A fitted model's guesses for real and hypothetical materials (not simulated directly).

Compound & Symmetry & Case & Theory & Remark & Result \\
\hline
Ni$_6$Al$_5$Ti$_6$Ta$_5$Mg & Imm2 & - & ML-r2SCAN meta-GGA & - & shear modulus G 86 GPa \\
SnPt$_2$S$_6$ & C2/m & P substituting for S (P$_\text{S}$) & ML-HSE06 hybrid DFT & further charges may be stable & (+1/0) charge transition level above the VBM 0.37 eV \\
lead in ruthenium at 500 K & - & - & ML-r2SCAN meta-GGA & - & GB segregation free energy -1.02 eV \\
Pt$_2$Pd$_2$Ni(101) & I4/mmm & - & ML-r2SCAN meta-GGA & - & E$_{surf}$ 1.96 J/m^2 \\
bcc Cr & - & Pd at infinite dilution & ML-r2SCAN meta-GGA & - & E$_{sol}$ relative to the pure solute element 0.51 eV \\
VN(100)/ML BiOI junction & - & - & ML-r²SCAN+rVV10 with HSE06 band edges & this method failed a lab check & n-type Schottky barrier height -0.51 eV \\
GaAs(001)–TiAl$_3$ interface & - & - & ML-r2SCAN meta-GGA & - & specific interface energy γ$_i$ 0.91 J/m^2 \\
Sr2CaSn2 & C2/m & - & ML-r2SCAN meta-GGA & - & plasma frequency 0.71 eV \\
SnAl$_4$Te$_7$ & Pc & Al-on-Sn antisite (Al$_\text{Sn}$) & ML-HSE06 hybrid DFT & further charges may be stable & (0/-1) charge transition level above the VBM 1.49 eV \\
SnSr$_2$SeS$_3$(120) & Ama2 & - & ML-r²SCAN+rVV10 & - & ionization potential 5.63 eV \\
RhYZnO$_4$ & Imma & - & ML-HSE06 hybrid DFT & - & electronic contribution to the dielectric constant 4.54 \\
TiSrO$_3$ & I4/m & Ti self-interstitial (Ti$_\text{i}$), defect formation energy minimized over growth conditions & ML-r²SCAN with HSE06 band edges & further charges may be stable & formation energy ΔE$_f$ with the Fermi level at the center of the bandgap -2.43 eV \\
Sr5Si3Ag10Ge2S20 & P-1 & (110) surface, from the bulk band edges & ML-HSE06 hybrid DFT & - & ionization potential 5.45 eV \\
W$_4$GaZn$_8$Tb$_2$(20-21) & P321 & - & ML-r2SCAN meta-GGA & - & work function φ 4.00 eV \\
SiGe(110)–CaSi$_2$ interface & - & - & ML-r²SCAN with HSE06 band edges & this method failed a lab check & n-type Schottky barrier height 0.83 eV \\
GaAs(110)–YRh interface & - & - & ML-r²SCAN with HSE06 band edges & this method failed a lab check & n-type Schottky barrier height 0.47 eV \\